Surrogate-model predictions

Q: What does ML-r2SCAN+rVV10 give for Cu2GeTe3(010) [Imm2] with a TaSe3(001) [P21/m] overlayer?
A: The work of separation is 0.32 J/m².

Task: estimate the ML-r2SCAN+rVV10 result for Pnma Ca2SiO4(010) on Pnnm CaCl2(110).
Answer: work of separation 0.84 J/m²

Task: estimate the ML-r2SCAN+rVV10 result for Li2O(111) [Fm-3m] with an YPt3(111) [Pm-3m] overlayer (remark: this method failed a lab check: work of separation).
Answer: work of separation 1.12 J/m²

Q: What does ML-r2SCAN+rVV10 give for Nb3Sn(110) [Pm-3n] with a TiIr3(110) [Pm-3m] overlayer?
A: The work of separation is 5.97 J/m².

Q: What does ML-r2SCAN+rVV10 give for Pnma Ni2Si(101) on P6/mmm YGa2(0001)?
A: The work of separation is 3.24 J/m².

Task: estimate the ML-r2SCAN+rVV10 result for KF(100) [Fm-3m] with a MgAl2O4(100) [Fd-3m] overlayer.
Answer: work of separation 0.9 J/m²

Q: What does ML-r2SCAN+rVV10 give for HfB12(111) [Fm-3m] with a Ni2In3(0001) [P-3m1] overlayer?
A: The work of separation is 2.44 J/m².

Q: What does ML-r2SCAN+rVV10 give for Tl(0001) [P63/mmc] with a MgAu(111) [Pm-3m] overlayer?
A: The work of separation is 1.32 J/m².

Q: What does ML-r2SCAN+rVV10 give for I4/mmm WSi2(110) on Pm-3m NdHg(111)?
A: The work of separation is 2.53 J/m².

Task: estimate the ML-r2SCAN+rVV10 result for TiSb2(101) [I4/mcm] with a NbN(10-10) [P-6m2] overlayer.
Answer: work of separation 1.33 J/m²

Task: estimate the ML-r2SCAN+rVV10 result for Ag3AsS4(010) [Pmn21] with a Cu2MgSiSe4(010) [Pmn21] overlayer.
Answer: work of separation 0.7 J/m²

Q: What does ML-r2SCAN+rVV10 give for V(110)/LiYF4(101) (scheelite structure) (remark: this method failed a lab check: a work of adhesion's change between two substrates)?
A: The work of separation is 0.76 J/m².

Q: What does ML-r2SCAN+rVV10 give for P-3m1 Mg3Sb2(10-11) on Fm-3m SrS(100)?
A: The work of separation is 0.74 J/m².

Task: estimate the ML-r2SCAN+rVV10 result for Zr2InN(0001) [P63/mmc] with an Ag(110) [Fm-3m] overlayer.
Answer: work of separation 2.95 J/m²

Q: What does ML-r2SCAN+rVV10 give for Imma BaAg2(112) on Pm-3m TmAu(110)?
A: The work of separation is 1.61 J/m².

Task: estimate the ML-r2SCAN+rVV10 result for Na3AgO2(001) [Ibam] with a Cu6Sn5(001) [C2/c] overlayer (remark: this method failed a lab check: work of separation).
Answer: work of separation 1.12 J/m²